Crystal, Symmetry, Theory, Second-order elastic constant C13 [GPa]
Ga5Mo, Cmmm, ML-DFT-r2SCAN, 68
SrRuCrO6, Cc, ML-DFT-r2SCAN, 57
ZnGa2GeSe4, I-42m, ML-DFT-r2SCAN, 35
BaTi2Sn3RuO10, P-1, ML-DFT-r2SCAN, 33
Ca18In9Fe4O37, Pmc2_1, ML-r²SCAN+U, 81
Al2WRh3Si4, P-4m2, ML-DFT-r2SCAN, 151
In3WSe8, Cm, ML-r²SCAN+rVV10, 17
Sr3Mg4Sc8Ni4, C2/m, ML-DFT-r2SCAN, 27